Output of a DFT surrogate for real and hypothetical materials:

Calculations on a-HfO2-La2O3-Ta2O5 (26.8 mol% La2O3 and 7.4 mol% Ta2O5, balance HfO2) with ML-r²SCAN+rVV10 (remark: a learned potential made the glass) yield a formation energy per atom (E_form) of -3.70 eV/atom.